AlNbO3 (P-1, triclinic); ML-r2SCAN; hole effective mass: 1.32 m_0
GdAg9Au17 (Imm2); ML-r2SCAN; estimated E_g: 0.00 eV
a-Al24As39Ge37; ML-HSE06 (remark: a learned potential made the glass); estimated bandgap energy with band tails omitted: 2.04 eV
Na2Al3In3 (R-3m); ML-r2SCAN; shear elastic modulus: 17.0 GPa